Machine-learning estimates, not calculations

HfO2 (Pca21), Lu on Hf's site next to W on Hf's site / estimated hybrid DFT (HSE06) (remark: shallow levels aren't counted) / (-5/-4) level relative to the valence band maximum: 5.52 eV
rutile tin dioxide, Al-Ca pair (Al(Sn)–Ca(Sn)) / ML-hybrid DFT (HSE06) (remark: shallow levels aren't counted) / (-1/0) level relative to the valence band maximum: 1.03 eV
α-Al2O3 (R-3c), C on O's site next to interstitial F / ML-predicted hybrid DFT (HSE06) (remark: shallow levels aren't counted) / (+1/+2) level relative to the valence band maximum: 2.55 eV
wurtzite AlN (P63mc), interstitial Be next to interstitial H / ML-estimated hybrid DFT (HSE06) (remark: shallow levels aren't counted) / (-1/+1) level relative to the valence band maximum: 4.77 eV
zinc-blende GaAs (F-43m), Te on As's site next to interstitial K / ML-predicted hybrid DFT (HSE06) (remark: shallow levels aren't counted) / (0/+2) level relative to the valence band maximum: 1.29 eV
2H-WS2 (P63/mmc), Ti on W's site next to a vacancy of W / ML-estimated hybrid DFT (HSE06) (remark: shallow levels aren't counted) / (-2/-1) level relative to the valence band maximum: 0.67 eV
HZO (Pc, no. 7), Fe-Cr pair (Fe(Hf)–Cr(i)), alloy in an ordered configuration / estimated hybrid DFT (HSE06) (remark: shallow levels aren't counted) / (-2/-1) level relative to the valence band maximum: 4.26 eV
anatase (titanium dioxide), C-K pair (C(i)–K(i)) / ML-estimated hybrid DFT (HSE06) (remark: shallow levels aren't counted) / (+2/+3) level relative to the valence band maximum: 3.26 eV
diamond cubic silicon, N-Pd pair (N(Si)–Pd(Si)) / estimated hybrid DFT (HSE06) (remark: shallow levels aren't counted) / (0/+1) level relative to the valence band maximum: 0.42 eV
4H-SiC (P63mc), S on C's site next to Sn on C's site / ML-estimated hybrid DFT (HSE06) (remark: shallow levels aren't counted) / (+1/+2) level relative to the valence band maximum: 2.57 eV
C-type yttrium oxide, Zr-Fe pair (Zr(Y)–Fe(i)) / ML-predicted hybrid DFT (HSE06) (remark: shallow levels aren't counted) / (-1/0) level relative to the valence band maximum: 5.22 eV
monoclinic zirconia (P2_1/c, no. 14), Ba-C pair (Ba(Zr)–C(O)) / ML-hybrid DFT (HSE06) (remark: shallow levels aren't counted) / (-2/-1) level relative to the valence band maximum: 3.43 eV